Surrogate-model predictions (not calculations)

SiH4Au3 (#99) was studied in ML-r2SCAN (remark: probably metallic, and in good metals electrons carry most of the heat), where its minimum lattice contribution to the thermal conductivity equals 0.561 W/(m·K). KRh(SO4)2 (C2/m) was studied in ML-r²SCAN+U, where its minimum lattice contribution to the thermal conductivity equals 1.04 W/(m·K). Sr3W3Si2 (P21/c) was studied in ML-r2SCAN (remark: probably metallic, and in good metals electrons carry most of the heat), where its minimum lattice contribution to the thermal conductivity equals 0.515 W/(m·K). Zr2IrN2 (#139) was studied in ML-r2SCAN (remark: probably metallic, and in good metals electrons carry most of the heat), where its minimum lattice contribution to the thermal conductivity equals 1.40 W/(m·K). Within ML-r2SCAN, SrCuNi2P2 (#164) (remark: probably metallic, and in good metals electrons carry most of the heat) is found to have a minimum lattice contribution to the thermal conductivity of 1.02 W/(m·K). ZrPd2Al3 (#191) was studied in ML-r2SCAN (remark: probably metallic, and in good metals electrons carry most of the heat), where its minimum lattice contribution to the thermal conductivity equals 1.17 W/(m·K). CoRh2Pt (#123) was studied in ML-r2SCAN (remark: probably metallic, and in good metals electrons carry most of the heat), where its minimum lattice contribution to the thermal conductivity equals 1.11 W/(m·K). Within ML-r2SCAN, Sr12Ca6La8Pd (#12) (remark: probably metallic, and in good metals electrons carry most of the heat) is found to have a minimum lattice contribution to the thermal conductivity of 0.269 W/(m·K). Zr2Ni3Zn (#99) was studied in ML-r2SCAN (remark: probably metallic, and in good metals electrons carry most of the heat), where its minimum lattice contribution to the thermal conductivity equals 0.93 W/(m·K). NdCr19O48 (P1) was studied in ML-r²SCAN+U, where its minimum lattice contribution to the thermal conductivity equals 0.97 W/(m·K). Ho2Sc17In4Ni2 (#65) was studied in ML-r2SCAN (remark: probably metallic, and in good metals electrons carry most of the heat), where its minimum lattice contribution to the thermal conductivity equals 0.711 W/(m·K). LaRu2Zn10 (#63) was studied in ML-r2SCAN (remark: probably metallic, and in good metals electrons carry most of the heat), where its minimum lattice contribution to the thermal conductivity equals 0.84 W/(m·K). Within ML-r2SCAN, Ga2NiCoRh2Al2 (#115) (remark: probably metallic, and in good metals electrons carry most of the heat) is found to have a minimum lattice contribution to the thermal conductivity of 1.21 W/(m·K). Within ML-r2SCAN, TaPt6Zn (P4/mmm) (remark: probably metallic, and in good metals electrons carry most of the heat) is found to have a minimum lattice contribution to the thermal conductivity of 0.811 W/(m·K). Sc3In2Ga (#123) was studied in ML-r2SCAN (remark: probably metallic, and in good metals electrons carry most of the heat), where its minimum lattice contribution to the thermal conductivity equals 0.749 W/(m·K). Y2IrIn8 (#123) was studied in ML-r2SCAN (remark: probably metallic, and in good metals electrons carry most of the heat), where its minimum lattice contribution to the thermal conductivity equals 0.533 W/(m·K).